Surrogate-model predictions

[ML-r2SCAN+rVV10] B-terminated CuAl2-structured W2B (001)/Mg (0001) interface (remark: this method has passed no lab check, and failed one on pairs that react): ideal work of separation = 2.4 J/m2
[ML-r2SCAN+rVV10] AgInS2 (110) grown on BaSrTi2O6 (100) [perovskite (110)]: ideal work of separation = 0.79 J/m2